Estimates, from a fitted model

# ML-estimated thermal conductivity [W/m·K]; ML-estimated melting point [K]; ML-estimated Debye temperature [kelvin]; ML-estimated enthalpy of formation ΔH_f [eV/atom]
Bi3LiF10 | 0.82, 890, 258, -2.49
PdSmGe | 8.1, 1700, 268, -1.00
Ba3GaSb3 | 0.86, 1300, 182, -1.03
V0.04Mn0.96Tl | 8.1, 990, 190, 0.12
Li0.85Ag0.15InTe2 | 1.34, 960, 171, -0.62
AlZr2Mg2CsSe8 | 0.81, 1400, 202, -1.48
ZnGeN2Lu0.016Sc0.004O0.03 | 17.4, 1800, 574, -0.44
Nd2Cd0.8Mg0.2Ge2 | 6.0, 1600, 283, -0.79
TaLa3Se8 | 0.81, 1700, 217, -1.73
Ca6BNO10 | 2.28, 1600, 469, -2.86
YSc3Gd2O9 | 2.28, 2400, 536, -3.90
Ho3AsO7 | 1.94, 2100, 428, -3.27
LiY0.7Lu0.3F4 | 4.32, 1100, 401, -4.05
GdKSe2 | 2.30, 1700, 226, -1.98
Al5Ga3O12 (Ia-3d) | 8.5, 2000, 759, -3.02
ordered Cs0.5K1.5Se (C2/m, No. 12) | 1.34, 1000, 160, -1.35